Surrogate-model predictions for real and hypothetical materials (not simulated directly).

At the ML-hybrid DFT (HSE06) level, S on Mo's site in MoSeS (space group P-6m2) (remark: further charges may be stable) shows a trap level Et − Ev (1-/0) of 0.87 eV.
According to ML-r2SCAN with HSE06 band edges, a N-on-O substitution in V₂NaSbO₈ (space group C2/m, no. 12) (remark: further charges may be stable) has a trap level Et − Ev (1-/0) of 2.31 eV.
At the ML-r2SCAN with HSE06 band edges level, a vacant Ga site in SnGaCuS₄ (space group I4̄, no. 82) (remark: further charges may be stable) shows a trap level Et − Ev (1-/0) of 0.77 eV.
At the ML-r2SCAN with HSE06 band edges level, H at an interstitial site in cubic diamond (C) (remark: further charges may be stable) shows a trap level Et − Ev (1-/0) of 3.47 eV.
At the ML-hybrid DFT (HSE06) level, a vacant F site in ZnRbF₃ (space group Pnma, no. 62) (remark: further charges may be stable) shows a trap level Et − Ev (1-/0) of 5.63 eV.
At the ML-r2SCAN with HSE06 band edges level, Li on Mg's site in SrMgP3O2N5 (space group P21/c) (remark: further charges may be stable) shows a trap level Et − Ev (1-/0) of 1.02 eV.
According to ML-r2SCAN+rVV10 with HSE06 band edges, a Sn-on-As substitution in As₂SeS₂ (space group P2₁/c, no. 14) (remark: further charges may be stable) has a trap level Et − Ev (1-/0) of 0.73 eV.
At the ML-DD-RSH-CAM level, a F-on-O substitution in PdSeO₄ (space group C2/c, no. 15) (remark: further charges may be stable) shows a trap level Et − Ev (1-/0) of 2.47 eV.
At the ML-DD-RSH-CAM level, a P-on-N substitution in Na₆NBr₃ (space group Ibca, no. 73) (remark: further charges may be stable) shows a trap level Et − Ev (1-/0) of 3.83 eV.
At the ML-DD-RSH-CAM level, interstitial O in Ba3Ta2O8 (space group P21212) (remark: further charges may be stable) shows a trap level Et − Ev (1-/0) of 3.65 eV.
At the ML-r2SCAN with HSE06 band edges level, a C-on-O substitution in olivine-type Ca₂GeO₄ (remark: further charges may be stable) shows a trap level Et − Ev (1-/0) of 3.83 eV.
According to ML-hybrid DFT (HSE06), a vanadium-on-Ta substitution in TaRbO₃ (space group C2/m, no. 12) (remark: further charges may be stable) has a trap level Et − Ev (1-/0) of 2.66 eV.
According to ML-hybrid DFT (HSE06), a Li-on-Mg substitution in ordered MgTe₀.₅Se₀.₅ (space group Cm, no. 8) (remark: further charges may be stable) has a trap level Et − Ev (1-/0) of 0.60 eV.
According to ML-r2SCAN+rVV10 with HSE06 band edges, Ta on Mo's site in MoSe2 (space group R3m) (remark: further charges may be stable) has a trap level Et − Ev (1-/0) of 0.06 eV.
At the ML-r2SCAN with HSE06 band edges level, N on the Si site in LaSi₃N₅ (space group P2₁2₁2₁, no. 19) (remark: further charges may be stable) shows a trap level Et − Ev (1-/0) of 2.94 eV.
At the ML-r2SCAN with HSE06 band edges level, interstitial N in SrSiN2 (space group Cmce) (remark: further charges may be stable) shows a trap level Et − Ev (1-/0) of 1.83 eV.
According to ML-hybrid DFT (HSE06), Cr on Al's site in LiCd2AlTe4 (space group I-42m) (remark: further charges may be stable) has a trap level Et − Ev (1-/0) of 0.98 eV.
According to ML-r2SCAN with HSE06 band edges, a Sn-on-Bi substitution in BiLaO₄ (space group C2/c, no. 15) (remark: further charges may be stable) has a trap level Et − Ev (1-/0) of 1.24 eV.
According to ML-hybrid DFT (HSE06), a C-on-O substitution in Li₃PO₄ (space group Pmn2₁, no. 31) (remark: further charges may be stable) has a trap level Et − Ev (1-/0) of 4.99 eV.
According to ML-hybrid DFT (HSE06), an I interstitial in FrAsIF₃ (space group P1̄, no. 2) (remark: further charges may be stable) has a trap level Et − Ev (1-/0) of 1.72 eV.
At the ML-hybrid DFT (HSE06) level, a Li-on-Ca substitution in CaSi₂O₅ (space group P1̄, no. 2) (remark: further charges may be stable) shows a trap level Et − Ev (1-/0) of 0.79 eV.
According to ML-r2SCAN with HSE06 band edges, an Al-on-Si substitution in ZnCu₂SiS₄ (space group Pmn2₁, no. 31) (remark: further charges may be stable) has a trap level Et − Ev (1-/0) of 0.14 eV.
According to ML-r2SCAN+rVV10 with HSE06 band edges, Li on Zn's site in Zn2TeSe (space group P-4m2) (remark: further charges may be stable) has a trap level Et − Ev (1-/0) of 0.05 eV.
At the ML-hybrid DFT (HSE06) level, a Cu-on-Ag substitution in IrAgS₂ (space group C2/m, no. 12) (remark: further charges may be stable) shows a trap level Et − Ev (1-/0) of 1.33 eV.
According to ML-r2SCAN with HSE06 band edges, a vacant K site in Li₃KSiO₄ (space group I4₁/a, no. 88) (remark: further charges may be stable) has a trap level Et − Ev (1-/0) of 1.44 eV.
According to ML-hybrid DFT (HSE06), Sn on As's site in Cu6Hg3As4S12 (space group R3) (remark: further charges may be stable) has a trap level Et − Ev (1-/0) of 0.09 eV.
At the ML-DD-RSH-CAM level, a Mg-on-Cd substitution in Zn₄CdTe₄Se (space group Imm2, no. 44) (remark: further charges may be stable) shows a trap level Et − Ev (1-/0) of 2.39 eV.
At the ML-hybrid DFT (HSE06) level, a N-on-O substitution in GaLa₂SbO₇ (space group Imma, no. 74) (remark: further charges may be stable) shows a trap level Et − Ev (1-/0) of 1.65 eV.
According to ML-r2SCAN+rVV10 with HSE06 band edges, a Li-on-Mg substitution in ordered Mg₀.₂Cd₀.₈Te (space group R3m, no. 160) (remark: further charges may be stable) has a trap level Et − Ev (1-/0) of 0.08 eV.
At the ML-r2SCAN+rVV10 with HSE06 band edges level, a Mg-on-Al substitution in AlCuTe₂ (space group I4̄2d, no. 122) (remark: further charges may be stable) shows a trap level Et − Ev (1-/0) of 0.05 eV.
According to ML-hybrid DFT (HSE06), a C-on-Sb substitution in Sb₂S₃O₁₂ (space group P2₁/c, no. 14) (remark: further charges may be stable) has a trap level Et − Ev (1-/0) of 1.99 eV.
According to ML-r2SCAN+rVV10 with HSE06 band edges, a Mg-on-Ga substitution in GaSb (space group P6₃mc, no. 186) (remark: further charges may be stable) has a trap level Et − Ev (1-/0) of 0.02 eV.